Surrogate-model predictions

{"formula": "α-aluminum oxide", "case": "Fe–Ti defect pair (Fe_Al–Ti_Al)", "xc": "ML-estimated HSE06", "binding energy (energy cost of separating the pair) for (Fe_Al–Ti_Al)⁻³ from Fe_Al⁻² + Ti_Al⁻¹ [eV]": -0.43}
{"formula": "gallium(III) arsenide (GaAs)", "case": "Ga–Na defect pair (Ga_As–Na_i)", "xc": "ML-predicted HSE06", "binding energy (energy cost of separating the pair) for neutral pair from neutral constituents [eV]": 1.45}
{"formula": "silicon (Si)", "case": "H–Li defect pair (H_i–Li_i)", "xc": "estimated HSE06", "binding energy (energy cost of separating the pair) for (H_i–Li_i)⁺² from H_i⁺¹ + Li_i⁺¹ [eV]": -0.31}
{"formula": "aluminum nitride (AlN)", "case": "Li–vacancy defect pair (Li_Al–V_Al)", "xc": "surrogate HSE06", "binding energy (energy cost of separating the pair) for neutral pair from neutral constituents [eV]": 1.26}
{"formula": "rhombohedral LaAlO3", "sg": "R-3c", "case": "Ba on Al's site next to Be on La's site", "xc": "ML-estimated HSE06", "binding energy (energy cost of separating the pair) for (Ba_Al–Be_La)⁻² from Ba_Al⁻¹ + Be_La⁻¹ [eV]": 1.07}
{"formula": "4H-silicon carbide", "case": "In–O defect pair (In_C–O_C)", "xc": "estimated HSE06", "binding energy (energy cost of separating the pair) for (In_C–O_C)⁺³ from In_C⁺¹ + O_C⁺² [eV]": 0.11}
{"formula": "CuAu-type In0.5Ga0.5As", "case": "C–Fe defect pair (C_As–Fe_In), alloy in an ordered configuration", "xc": "ML-estimated HSE06", "binding energy (energy cost of separating the pair) for (C_As–Fe_In)⁻¹ from C_As⁻¹ + Fe_In⁰ [eV]": -0.07}
{"formula": "magnesia (MgO)", "case": "Ge–Nb defect pair (Ge_Mg–Nb_Mg)", "xc": "surrogate HSE06", "binding energy (energy cost of separating the pair) for (Ge_Mg–Nb_Mg)⁰ from Ge_Mg⁰ + Nb_Mg⁰ [eV]": 0.7}
{"formula": "argutite (germania)", "case": "As–Ga defect pair (As_O–Ga_Ge)", "xc": "ML-estimated HSE06", "binding energy (energy cost of separating the pair) for (As_O–Ga_Ge)⁺² from As_O⁺³ + Ga_Ge⁻¹ [eV]": 1.75}
{"formula": "β-Ga2O3", "sg": "C2/m", "case": "In on Ga's site next to Sr on Ga's site", "xc": "ML-predicted HSE06", "binding energy (energy cost of separating the pair) for neutral pair from neutral constituents [eV]": 0}
{"formula": "2H-WSe2", "sg": "P63/mmc", "case": "Ga on Se's site next to Ta on W's site", "xc": "ML-predicted HSE06", "binding energy (energy cost of separating the pair) for (Ga_Se–Ta_W)⁻² from Ga_Se⁻¹ + Ta_W⁻¹ [eV]": -0.7}
{"formula": "monoclinic hafnia", "case": "I–Y defect pair (I_O–Y_Hf)", "xc": "surrogate HSE06", "binding energy (energy cost of separating the pair) for neutral pair from neutral constituents [eV]": 5.31}
{"formula": "hexagonal lanthana", "sg": "P-3m1", "case": "Al–I defect pair (Al_La–I_O)", "xc": "estimated HSE06", "binding energy (energy cost of separating the pair) for (Al_La–I_O)⁺³ from Al_La⁰ + I_O⁺³ [eV]": 1.56}
{"formula": "boron nitride (BN)", "sg": "F-43m", "case": "Si–Ta defect pair (Si_B–Ta_B)", "xc": "ML-predicted HSE06", "binding energy (energy cost of separating the pair) for (Si_B–Ta_B)⁻² from Si_B⁻¹ + Ta_B⁻¹ [eV]": 1.89}
{"formula": "ZrSiO4", "sg": "I41/amd", "case": "Li on Si's site next to interstitial C", "xc": "ML-estimated HSE06", "binding energy (energy cost of separating the pair) for (Li_Si–C_i)⁻³ from Li_Si⁻³ + C_i⁰ [eV]": 1.02}
{"formula": "zinc telluride (ZnTe)", "case": "Br–Y defect pair (Br_Te–Y_Zn)", "xc": "ML-predicted HSE06", "binding energy (energy cost of separating the pair) for (Br_Te–Y_Zn)⁺² from Br_Te⁺¹ + Y_Zn⁺¹ [eV]": -0.03}
{"formula": "rutile titania", "case": "Ag–Cu defect pair (Ag_Ti–Cu_Ti)", "xc": "ML-HSE06", "binding energy (energy cost of separating the pair) for Fermi level at the host's own trapped hole's level [eV]": 0.45}
{"formula": "C", "sg": "Fd-3m", "case": "Al on C's site next to interstitial N", "xc": "ML-estimated HSE06", "binding energy (energy cost of separating the pair) for (Al_C–N_i)⁺¹ from Al_C⁰ + N_i⁺¹ [eV]": 2.42}
{"formula": "ordered Hf0.5Zr0.5O2", "sg": "Pc", "case": "Ge–Re defect pair (Ge_Zr–Re_Zr), alloy in an ordered configuration", "xc": "estimated HSE06", "binding energy (energy cost of separating the pair) for (Ge_Zr–Re_Zr)⁻³ from Ge_Zr⁻² + Re_Zr⁻¹ [eV]": -0.08}
{"formula": "cubic yttria", "case": "Ge–Mo defect pair (Ge_Y–Mo_Y)", "xc": "estimated HSE06", "binding energy (energy cost of separating the pair) for (Ge_Y–Mo_Y)⁺⁴ from Ge_Y⁺¹ + Mo_Y⁺³ [eV]": 0}
{"formula": "zinc(II) oxide (ZnO)", "case": "Cu–Se defect pair (Cu_Zn–Se_O)", "xc": "ML-predicted HSE06", "binding energy (energy cost of separating the pair) for (Cu_Zn–Se_O)⁰ from Cu_Zn⁰ + Se_O⁰ [eV]": 0.39}
{"formula": "cubic indium(III) oxide", "case": "Cl–Si defect pair (Cl_O–Si_In)", "xc": "surrogate HSE06", "binding energy (energy cost of separating the pair) for neutral pair from neutral constituents [eV]": -0.07}
{"formula": "germanium (Ge)", "case": "S–Zn defect pair (S_Ge–Zn_Ge)", "xc": "ML-HSE06", "binding energy (energy cost of separating the pair) for neutral pair from neutral constituents [eV]": 2.47}
{"formula": "monoclinic ZrO2", "sg": "P21/c", "case": "As on Zr's site next to Ba on Zr's site", "xc": "ML-predicted HSE06", "binding energy (energy cost of separating the pair) for neutral pair from neutral constituents [eV]": 2.93}
{"formula": "tetragonal STO", "sg": "I4/mcm", "case": "Y–H defect pair (Y_Ti–H_i)", "xc": "ML-predicted HSE06", "binding energy (energy cost of separating the pair) for (Y_Ti–H_i)⁰ from Y_Ti⁻¹ + H_i⁺¹ [eV]": -0.1}
{"formula": "cubic Sc2O3", "sg": "Ia-3", "case": "B on Sc's site next to N on O's site", "xc": "ML-predicted HSE06", "binding energy (energy cost of separating the pair) for (B_Sc–N_O)⁻³ from B_Sc⁻² + N_O⁻¹ [eV]": 0.21}
{"formula": "beta-silicon nitride", "sg": "P6_3/m", "case": "Mg–S defect pair (Mg_Si–S_N)", "xc": "ML-estimated HSE06", "binding energy (energy cost of separating the pair) for E_F at the VBM [eV]": 1.6}
{"formula": "gallium(III) nitride (GaN)", "case": "Si–vacancy defect pair (Si_Ga–V_N)", "xc": "ML-estimated HSE06", "binding energy (energy cost of separating the pair) for (Si_Ga–V_N)⁰ from Si_Ga⁺¹ + V_N⁻¹ [eV]": 0.29}
{"formula": "wurtzite beryllia", "case": "B–Co defect pair (B_Be–Co_i)", "xc": "ML-predicted HSE06", "binding energy (energy cost of separating the pair) for (B_Be–Co_i)⁺² from B_Be⁺¹ + Co_i⁺¹ [eV]": -0.33}
{"formula": "CaF2", "sg": "Fm-3m", "case": "In on Ca's site next to S on F's site", "xc": "estimated HSE06", "binding energy (energy cost of separating the pair) for (In_Ca–S_F)⁺⁵ from In_Ca⁺¹ + S_F⁺⁴ [eV]": -1.14}